Surrogate-model predictions for possibly hypothetical materials (not calculations):

ML-r²SCAN run on orthorhombic RhMg2Y3 [Cmmm, #65] finished: cohesive energy = 3.91 eV/atom
ML-r²SCAN+rVV10 run on Ba2SrLaS4 [P2/m] finished: wavelength (dip in reflectance) = 656 nm
ML-r²SCAN run on tetragonal In2LaO4F [P4/mmm, #123] finished: predicted band gap with spin-orbit coupling = 1.91 eV
ML-r²SCAN+rVV10 with HSE06 band edges run on R-3m RbNdO2(0001) on Fddd NiAl2(001) (remark: 4f levels left out) finished: conduction offset (film less substrate) = 3.62 eV
ML-r²SCAN run on tetragonal SnAu2Cu2 [P4/mbm, #127] finished: cohesive energy = 3.53 eV/atom
ML-r²SCAN run on trigonal Ni7Ge3 [P-31c, #163] finished: density = 9.2 g/cm³
ML-r²SCAN+rVV10 with HSE06 band edges run on F-43m GaN(100) on I-42d ZnSnAs2(100) finished: conduction offset (film less substrate) = 0.59 eV
ML-r²SCAN+U shifted to the HSE06 gap run on Dy4U2O9 [P-3c1] finished: direct absorption at 589 nm = 8.0 per μm
ML-r²SCAN run on Zr6C5 [C2/m] finished: interband ε2 (1.5 eV) = 14.9
ML-r²SCAN run on orthorhombic NiTa3V4 [Pmmm, #47] finished: reflectance (450 nm) = 52.9 %
ML-HSE06 + SOC run on MgTe0.125Se0.875/Al0.4375In0.5625As interface grown on InP(001) finished: predicted first layer's gap = 2.96 eV
ML-r²SCAN+rVV10 run on HgCdTe2(112) [zincblende (110)]/copper(I) chloride (110) stack finished: shortest distance across = 2.51 Å
ML-r²SCAN run on PrMgCu6SnTe12Mo3 [P222] finished: mean sound speed = 2.00 km/s
ML-r²SCAN+U run on tetragonal W2TcZn2MnLa2O12 [I-4, #82] finished: log moment slope with log volume = 0.14
ML-r²SCAN+rVV10 and r²SCAN run on triclinic Y8HCS6Cl15 [P-1, #2] finished: total infrared intensity = 7288 km/mol
ML-r²SCAN run on trigonal Ti2O2N [P-3m1, #164] finished: interband ε2 (1 eV) = 7.3